The numbers that follow are not calculations or measurements: all are machine-learned estimates of what the specified method would give. Some random noise has been added.

The segregation energy (energy change on moving the dopant from inside the semiconductor to its most stable interface site) that ML-estimated r2SCAN meta-GGA assigns to one nitrogen atom in an interstitial position at the interface of germanium(110) with an overlayer of Nb3Ga (relaxed from COD 1522559) (remark: an idealized interface) is -2.9 eV.
Estimated dopant segregation energy (positive if the dopant prefers the semiconductor interior to every interface site) for an extra chromium atom between lattice sites located at the germanium(111)/Mo3Ge boundary (remark: an idealized interface) (ML-estimated r2SCAN meta-GGA): -2.49 eV.
For the E_bind for neutral pair from neutral constituents (positive means attraction) of the vacancy-tantalum pair (V_Zn–Ta_i) in B4 zinc oxide, ML-estimated HSE06 hybrid DFT yields about 7.71 eV.
The entry for Pt on Si's site next to interstitial Sc in zinc-blende SiGe (F-43m, an ordered alloy) records the ML-estimated HSE06 hybrid DFT pair binding energy (neutral pair from neutral constituents, isolated defects minus complex) as 1.64 eV.
In this work, the solute segregation energy (energy with the dopant at its preferred interface site less that with it in the semiconductor) for an interface between Y3Ge5 and silicon(111) containing the tellurium-on-Si substitution (remark: an idealized interface) at the ML-estimated r2SCAN meta-GGA level is -1.3 eV.
With exchange and correlation described by ML-estimated HSE06 hybrid DFT, the pair binding energy (neutral pair from neutral constituents, positive means attraction) for Te on O's site next to interstitial Ag in HfO2 (Pca21) is 0.2 eV.
What does ML-estimated r2SCAN+rVV10 give for the impurity-modified work of separation of tantalum(110)/baddeleyite-structured hafnium oxide (001) with an amount of hydrogen equivalent to 1/4 ML between film and substrate (remark: this method failed a lab check: a work of adhesion's change between two substrates)? about 2.30 J/m^2.
The ML-estimated r2SCAN meta-GGA prediction for the interfacial dopant segregation energy of one platinum atom in an interstitial position at the interface between nickel monoboride and silicon(001) (remark: an idealized interface) is about -2.5 eV.
System: the manganese interstitial at the interface that silicon(111) forms with Nb3Ga (remark: an idealized interface); functional: ML-estimated r2SCAN meta-GGA; segregation energy (energy change on moving the dopant from inside the semiconductor to its most stable interface site): -2.91 eV.
Estimated film-substrate work of separation (including relaxation, with the impurity remaining on the surface where it is more stable) for titanium nitride (001) bonded to TaN-terminated ditantalum nitride (11-21) with 9.8e14 chromium atoms per square centimetre in between (remark: not checked against measurements) (ML-estimated r2SCAN meta-GGA): about 3.14 J/m^2.
When a pair made of a Si-site vacancy and As incorporated on the O sublattice in sinoite (Si2N2O) is treated with ML-estimated HSE06 hybrid DFT, the binding energy of the complex for neutral pair from neutral constituents (isolated defects minus complex) is about 7.6 eV.
What does ML-estimated r2SCAN meta-GGA give for the segregation energy (best interface site versus semiconductor bulk, negative values favour pile-up) of the LaRh3/silicon(111) interface with one gold atom in an interstitial position (remark: an idealized interface)? -2.8 eV.
Q: What is the ML-estimated HSE06 hybrid DFT complex binding energy (positive = bound) for neutral pair from neutral constituents for a complex of a Ga atom occupying a Ce lattice site and a vacant O site in fluorite ceric oxide? A: about 0.7 eV.
